Estimates for ideal, clean interfaces

estimated r2SCAN+rVV10 predicts that Ti$_{5}$Al$_{2}$C$_{3}$(0001) (R$\bar{3}$m) grown on CaAg(010) (Cmcm) has an interface separation energy of 1.95 J/m^2.
estimated r2SCAN+rVV10 gives Pm-3m YbIn(100) on P6/mmm NbAu2(11-20) an interface separation energy of 2.83 J/m^2.
estimated r2SCAN+rVV10 gives CaSe(100) (Fm$\bar{3}$m) grown on RuSi(100) (P2$_{1}$3) an interface separation energy of 1.06 J/m^2.
estimated r2SCAN+rVV10 gives PdTe$_{2}$(0001) (P$\bar{3}$m1) grown on Ta$_{5}$N$_{6}$(0001) (P6$_{3}$/mcm) an interface separation energy of 2.1 J/m^2.
estimated r2SCAN+rVV10 gives Pd(110) (Fm$\bar{3}$m) grown on Nb$_{2}$C(100) (Pnma) an interface separation energy of 4.38 J/m^2.
estimated r2SCAN+rVV10 predicts that TiAl(101) on LiTaO3(10−10) (lithium niobate structure) (remark: this method failed a lab check: a work of adhesion's change between two substrates) has a work of interfacial separation per unit area of 2.04 J/m^2.
estimated r2SCAN+rVV10 gives Sc(0001) on ZrSiO4(101) (zircon structure) (remark: this method failed a lab check: a work of adhesion's change between two substrates) a work of interfacial separation per unit area of 2.16 J/m^2.
estimated r2SCAN+rVV10 gives Pm-3m ScAl3(111) on Fm-3m Ir2P(111) an interface separation energy of 3.72 J/m^2.